Estimated by a model fitted to DFT

According to ML-predicted HSE06, the nearest-neighbour configuration of Au substituting for C and a single Cl atom replacing C in 4H-SiC (remark: shallow levels aren't counted) has a thermodynamic charge transition level (+3/+2) from the valence band of 0.37 eV.